Estimates, from a fitted model

# ML-estimated band gap [eV]; ML-estimated static dielectric constant
K2AlInTe4: 2.0 10
CdSn0.85Ge0.15As2: 0.29 16
Cs2CrReCl9: 1.6 5.7
Sn0.99Al0.01Se2 (P-3m1): 1.2 18
Ba4In0.97Ga0.03AgSe6: 2.3 13
CsTm0.02Cd0.98I3 (Pnma): 3.1 9
LiAl3CdS6: 3.8 9
Ge1.94Si0.06Sb2Te4Se: 0.60 120
Al2Se1.42S1.58: 3.5 7.6
Rb2TeBr4I2: 1.7 10
CdS0.48Te0.52 (P6_3mc): 1.6 10
TiGe3C2N2O9: 3.9 8
K3Li(MoO4)2 (P-3m1): 4.6 6.7
BaMnSiO4: 4.4 10
CaIr2O4: 1.6 11
GaNb0.04N0.96: 2.8 11